Learned estimates of DFT results.

crystal	space group	case	theory	remark	result
RaBi2O6	P-31m, No. 162	-	ML-r2SCAN+U	-	shear modulus 30.0 GPa
CsCd2Ga3Sb2Te6	P-1	(111) surface	ML-r2SCAN+rVV10	-	ionization potential 4.59 eV
ScZr2Rh4Zn(10-17)	R-3m, No. 166	-	ML-DFT (r2SCAN)	-	surface energy 1.74 J/m2
Zn2Ti3O8	P6_3mc, No. 186	O-site Br	ML-hybrid DFT (HSE06)	further charges may be stable	transition level above valence band (+1/0) 3.64 eV